formula, symmetry, system, method, formation energy E_f [eV]
Zr2Ni12Si7, "P-6, No. 174", "neutral vacant Ni site (Va_Ni), Ni-rich growth conditions", ML-r²SCAN, 1.2
NiGaGe, "I4mm, No. 107", "neutral vacant Ni site (Va_Ni), Ni-rich growth conditions", ML-r²SCAN, 0.9
Ca4AsS, "P2/m, No. 10", "neutral vacant S site (Va_S), S-rich growth conditions", ML-r²SCAN, 5.2
IrTaO4, "Cmmm, No. 65", "neutral vacant O site (Va_O), O-rich growth conditions", ML-r²SCAN, 4.1
YSc2Cu, "Cmcm, No. 63", "neutral vacant Y site (Va_Y), Y-rich growth conditions", ML-r²SCAN, 2.4
ordered CaPd2Ga0.5Al1.5, "P-4m2, No. 115", "neutral vacant Al site (Va_Al), Al-rich growth conditions", ML-r²SCAN, 1.7
ordered CuSe0.5S0.5, "P-1, No. 2", "neutral vacant Cu site (Va_Cu), Cu-rich growth conditions", ML-r²SCAN, 0.8
C7H9NOS, "P2_1/c, No. 14", "neutral vacant O site (Va_O), O-rich growth conditions", ML-r²SCAN+rVV10, 2.7
Sr2CuFeO3S, P4/nmm, "neutral O vacancy, O-rich", ML-r²SCAN, 4.4
V2ZnSb2Au, "P4mm, No. 99", "neutral vacant vanadium site (Va_V), V-rich growth conditions", ML-r²SCAN, 1.2
Lu2CoGa3, "P-3m1, No. 164", "neutral vacant Co site (Va_Co), Co-rich growth conditions", ML-r²SCAN, 0.6
BiOS, "P2, No. 3", "neutral vacant O site (Va_O), O-rich growth conditions", ML-r²SCAN, 3.0
Na2CrO4, "Pnma, No. 62", "neutral vacant Na site (Va_Na), Na-rich growth conditions", ML-r²SCAN, 5.4
Zr2WC3, P-3m1, "neutral Zr vacancy, Zr-rich", ML-r²SCAN, 5.4
Lu5Ag2As, "I4/mcm, No. 140", "neutral vacant As site (Va_As), As-rich growth conditions", ML-GGA-PBEsol, 4.2
Sr2AgFeO3Se, "P4/nmm, No. 129", "neutral vacant Se site (Va_Se), Se-rich growth conditions", ML-r²SCAN, 2.6
HoNi2B, "Pnma, No. 62", "neutral vacant Ho site (Va_Ho), Ho-rich growth conditions", ML-r²SCAN, 3.7
K4NdDy3Te8, "R-3m, No. 166", "neutral vacant Nd site (Va_Nd), Nd-rich growth conditions", ML-r²SCAN+rVV10, 7.5
AlGe3N5, "Cm, No. 8", "neutral vacant N site (Va_N), N-rich growth conditions", ML-r²SCAN, 2.3
Hf5AlSn3, P63/mcm, "neutral Sn vacancy, Sn-rich", ML-r²SCAN, 3.6
MgB3N3Se, P-4, "neutral N vacancy, N-rich", ML-r²SCAN, 6.4
Ag2SeO4, "Fddd, No. 70", "neutral vacant Se site (Va_Se), Se-rich growth conditions", ML-r²SCAN, 5.7
Cu6OCl2, "P-31m, No. 162", "neutral vacant Cl site (Va_Cl), Cl-rich growth conditions", ML-r²SCAN, 2.1
rhombohedral AgSbTe2, -, "neutral vacant Te site (Va_Te), Te-rich growth conditions", ML-r²SCAN, 1.2